Neural-network predictions for materials that may not exist (not calculations)

Task: estimate the ML-HSE06 + SOC result for In0.5625Al0.4375As0.3125P0.6875/In0.6875Al0.3125P on InP(001) (remark: this method failed a lab check).
Answer: band offset VBM(In0.5625Al0.4375As0.3125P0.6875) − VBM(In0.6875Al0.3125P) 0.1 eV

Task: estimate the ML-r2SCAN with hybrid band edges result for amorphous Sc0.9Hf0.1O1.55 on a GaP substrate (remark: a learned potential made the glass; this method failed a lab check).
Answer: conduction band discontinuity (Sc0.9Hf0.1O1.55 relative to GaP) 1.4 eV

Q: What does ML-PBEsol+U give for MgPtMoO6 (Pna21)?
A: The high-frequency dielectric constant ε∞ is 9.

Task: estimate the ML-r2SCAN with HSE06 band edges result for RhPb2 on 3C-SiC(001) (remark: this method failed a lab check).
Answer: Ec − EF at the interface 0.7 eV

Task: estimate the ML-HSE06 result for B10H8Br2N2Mg (Cmm2).
Answer: predicted electronic band gap 4.8 eV

Q: What does ML-r2SCAN on a learned potential's paths give for Va_C migration in hexagonal Cr2MgC (P63/mmc) (path: the easiest)?
A: The migration energy is 2.1 eV.

Task: estimate the ML-r2SCAN result for AlGaN2(10-10) with a ZrBi overlayer.
Answer: interface energy 0.2 J/m^2

Task: estimate the ML-r2SCAN result for monoclinic Sn4Fe6Ca4CN3 (C2/m).
Answer: formation energy -0.4 eV per atom

Q: What does ML-r2SCAN with HSE06 band edges give for RhO2 on Cd2SeTe(110) (remark: this method failed a lab check)?
A: The Ec − EF at the interface is 0.5 eV.

Q: What does ML-HSE06 give for triclinic CuP10 (P-1)?
A: The predicted electronic band gap is 1.7 eV.

Q: What does ML-r2SCAN give for rhombohedral Hf3LiK3S8 (R-3m)?
A: The predicted electronic band gap is 1.9 eV.

Q: What does ML-r2SCAN+rVV10 with HSE06 band edges give for P21/m ZrTe3(001) on I41/amd TiO2(101) (remark: this method failed a lab check)?
A: The Ec − EF at the interface is 0.5 eV.